Ag2BeTl6Te3O8 in C2/c
functional: ML-r²SCAN
predicted bandgap: 1.07 eV

monoclinic Cs3 Cu3 Li2 O12 Sn4 in C2/m
functional: ML-r2SCAN+U
static dielectric constant κ: 10.1